## tetragonal Fr3Y4U3Se9 (space group No. 83)
ML-r²SCAN+rVV10 results
P(EF): 55 %

## orthorhombic Mg7Sc9Ti15Sn14Pt3 (space group No. 19)
ML-DFT-r2SCAN results
σ_abs/V for a small spherical nanoparticle in water at λ = 400–700 nm: 15.5 μm²/μm³